Properties predicted by machine learning

## Ti6PdSb (space group #200), neutral Pd vacancy, Pd-rich conditions
ML-r2SCAN meta-GGA results
formation energy E_f: 4.09 eV

## NiSn7Sb4Te2 (space group R-3m), neutral Sn vacancy, Sn-rich
ML-r2SCAN meta-GGA results
formation energy E_f: 0.56 eV

## Li4Sn3Se8 (space group C2/m), neutral Se vacancy, Se-rich
ML-r²SCAN+rVV10 results
formation energy E_f: 1.34 eV

## La2Ru3Zn (space group #166), neutral La vacancy, La-rich conditions
ML-r2SCAN meta-GGA results
formation energy E_f: 2.12 eV

## SrBeHf2N4 (space group #63), neutral Hf vacancy, Hf-rich conditions
ML-r2SCAN meta-GGA results
formation energy E_f: 9.77 eV

## La12CoNi6 (space group #204), neutral La vacancy, La-rich conditions
ML-DFT (PBEsol) results
formation energy E_f: 1.51 eV

## LuSbO4 (space group #13), neutral O vacancy, O-rich conditions
ML-r²SCANh results
formation energy E_f: 3.37 eV

## Tl3Si5O12 (space group #230), neutral O vacancy, O-rich conditions
ML-r2SCAN meta-GGA results
formation energy E_f: 2.85 eV

## Al5O6(PO4) (space group #1), neutral O vacancy, O-rich conditions
ML-r2SCAN meta-GGA results
formation energy E_f: 4.98 eV

## YAgS4 (space group #125), neutral Y vacancy, Y-rich conditions
ML-r2SCAN meta-GGA results
formation energy E_f: 7.59 eV

## RbInLa3 (space group #107), neutral La vacancy, La-rich conditions
ML-r2SCAN meta-GGA results
formation energy E_f: 1.05 eV

## AgPbAsS3 (space group #14), neutral S vacancy, S-rich conditions
ML-r2SCAN meta-GGA results
formation energy E_f: 1.36 eV

## Pt2GaAsSe8 (space group #10), neutral Se vacancy, Se-rich conditions
ML-r²SCAN+D4 results
formation energy E_f: 0.78 eV

## MgCdSeS (space group Pna21), neutral S vacancy, S-rich
ML-HSE06+D3 results
formation energy E_f: 3.59 eV

## Cs3SO (space group #174), neutral Cs vacancy, Cs-rich conditions
ML-r²SCAN+rVV10 results
formation energy E_f: 1.96 eV

## ScTa4Ga (space group #216), neutral Ta vacancy, Ta-rich conditions
ML-r2SCAN meta-GGA results
formation energy E_f: 1.82 eV